Predictions of a model fitted to DFT for known or invented materials:

As₂MoNb₇S₆ (space group I4/mmm) was studied in ML-r2SCAN, where its rigidity modulus equals 48 GPa. Zn2NF (space group I-42d) was studied in ML-r2SCAN, where its rigidity modulus equals 20 GPa. Within ML-r2SCAN+U, In3P8·2H2O (space group P-1) is found to have a rigidity modulus of 11 GPa. Within ML-r2SCAN, Ni₄Zn₃Al intermetallic (space group Im-3m) is found to have a rigidity modulus of 57 GPa. N₂NbS (space group P6₃/mmc) was studied in ML-PBEsol, where its rigidity modulus equals 67 GPa. Within ML-r2SCAN, Np5Se4 (space group I4/m) is found to have a rigidity modulus of 29 GPa. lithium strontium phosphide (Li₄Sr₃P₄) (space group Immm) was studied in ML-r2SCAN, where its rigidity modulus equals 38 GPa. K₄P₂PbS₈ (space group Cmm2) was studied in ML-r2SCAN+rVV10, where its rigidity modulus equals 11 GPa.